To the reader: each result here is what a machine-learned model estimates the named functional would give, not a calculation or measurement. Some random noise has been added.

The surrogate r2SCAN number for the bulk-to-interface transfer energy (dopant energy at the best interface site minus that in the semiconductor) of substitutional Mg on the Ge site at the interface of Ge(111) with an overlayer of Ni2P (remark: an idealized interface) is about -1.7 eV.
For C at an interstitial site at an interface site in the Y5Ge3/Si(111) stack (remark: an idealized interface), we find the surrogate r2SCAN bulk-to-interface transfer energy (dopant energy at the best interface site minus that in the semiconductor) to be -3.54 eV.
For the Be-on-Si substitution at the interface of PtSn2 on Si(001) (remark: an idealized interface), we find the surrogate r2SCAN segregation energy (minimum dopant energy over interface sites minus its energy within the semiconductor) to be -2.2 eV.
Note that the surrogate r2SCAN bulk-to-interface segregation energy for the C-on-Ge substitution placed at the Ag-on-Ge(110) interface (remark: an idealized interface) is 0.13 eV.
Surrogate r2SCAN | C at an interstitial site at the junction of NbCrN (relaxed from COD 1528599) and Si(001) (remark: an idealized interface) | bulk-to-interface segregation energy | -3.07 eV
Here the interfacial segregation energy (energy at the preferred interface site, taking the semiconductor interior as zero) for the amorphous Hf0.9Si0.1O1.45N0.36/SiGe(001) interface with the Ni interstitial (remark: an idealized interface; a learned potential made the glass) is given by surrogate r2SCAN as about -0.26 eV.
With the surrogate r2SCAN functional, the energy of segregation (dopant at the optimal interface site minus dopant in the semiconductor) for an extra W atom between lattice sites where Ni2Ga3 meets Si(110) (remark: an idealized interface) works out to -2.4 eV.
The surrogate r2SCAN number for the dopant segregation energy (positive if the dopant prefers the semiconductor interior to every interface site) of an extra N atom between lattice sites in the interfacial region of YRh5 (relaxed from COD 1523668)/Si(110) (remark: an idealized interface) is -2.4 eV.
For the segregation energy (minimum dopant energy over interface sites minus its energy within the semiconductor) of one Mn atom in an interstitial position at the boundary between Ge(001) and a film of MoSi2 (remark: an idealized interface), surrogate r2SCAN yields about -3.9 eV.
The bulk-to-interface segregation energy that surrogate r2SCAN assigns to an interstitial W atom at the plane of contact between Rh (fcc) and Ge(110) (remark: an idealized interface) is -3.46 eV.
Our surrogate r2SCAN estimate of the interfacial segregation energy for Ga on a host lattice site at the interface between Hf and SiGe(001) (remark: an idealized interface) is -1.1 eV.
The surrogate r2SCAN result for the segregation energy (final minus initial energy as the dopant leaves the semiconductor interior for the best interface site) of CoSi on Si(111) with the Sc_i defect at the interface (remark: an idealized interface) is -3.09 eV.
